Estimates, from a fitted model

For each compound: ML-estimated dielectric constant; ML-estimated band gap [eV]; ML-estimated incompressibility [GPa]
Sr5Nb2P2O15 13.0 4.2 80
Sr6MoO8 13.5 1.6 99
PbSiTeO6 19.9 4.0 117
Ta2ZrNiO8 26.1 3.5 194
PrDyO3 23.8 5.1 150
Mn2V2H3C2O9 8.7 2.5 71
NbV0.006Cu0.0014Ni0.0056BiO4.022 (Pnna) 45.6 3.0 98
CaIrO2.76S0.24 12.4 1.3 139
Ca4Fe3B3Se2O17 12.3 2.5 105
cubic Ag2TeO4 (silver tellurate) (Fd-3m) 10.0 2.1 84
YbNdMoS6 16.9 1.4 66
MgWNb2O8 26.8 1.6 181
BaLaBS4 13.9 3.4 44.4
orthorhombic BaCS3 (Pnma) 9.4 3.7 26.3
Sr5Ta2.81Nb1.19O15 33.7 4.1 128
Sr5Nb4Te15 23.8 0.49 36.1
Sr5Sb2Nb2O15 24.8 3.9 132
Li2CuTiO4 16.0 2.2 110
Cu0.53Zn0.47SeO3 8.3 2.9 41.6
In2Te0.95S0.05Se2 9.7 1.6 21.0
ScCl2.85Br0.15 6.9 4.9 17.9
MoN2 (molybdenum dinitride) 17.1 1.5 333
EuTiTa0.1Nb0.9O6 35.0 3.4 159
Sc0.59Al0.41N 30.0 2.7 202